Properties predicted by machine learning for real and hypothetical materials (not calculations):

Within ML-r²SCAN+rVV10 with HSE06 band edges, the 1L MoSi2N4/Td-MoTe2 interface (remark: this method failed a lab check) is found to have a Schottky barrier to the conduction band of 1.03 eV.
Within ML-r²SCAN+rVV10 with HSE06 band edges, the 1L ZrS2/Nb(110) interface (remark: this method failed a lab check) is found to have a Schottky barrier to the conduction band of 0.60 eV.